{"formula": "Ir(111) on MgTiO3(0001) (ilmenite structure)", "xc": "ML-r2SCAN+rVV10", "remark": "this method failed a lab check", "work of separation [J/m2]": 0.83}
{"formula": "Pb(001)/α-cristobalite-type SiO2(001) stack", "xc": "ML-r2SCAN+rVV10", "remark": "this method failed a lab check", "work of separation [J/m2]": 0.98}